Rough figures, taken from calculations and perturbed at random

Task: estimate the approximate HSE06 result for a complex of magnesium replacing a hafnium atom and substitutional magnesium on the hafnium sublattice in HfZrO4 [Pc] (an ordered alloy) (remark: the host may rearrange around Mg_Hf–Mg_Hf(0); the host may rearrange around Mg_Hf(0)).
Answer: binding energy (positive if they attract) (between neutral defects) 1.43 eV

Q: What does approximate HSE06 give for Mg substituting for Si and a single C vacancy on neighbouring sites in 4H-SiC?
A: The binding energy (positive if they attract) (Mg_Si(-1) + v_C(+2) → Mg_Si–v_C(+1)) is 2.03 eV.

Task: estimate the approximate HSE06 result for the first-neighbour pair formed by Al at a site normally held by Hf and a vacancy left by a missing O atom in polar orthorhombic HfO2.
Answer: binding energy (positive if they attract) (Al_Hf(0) + v_O(+2) → Al_Hf–v_O(+2)) 0.88 eV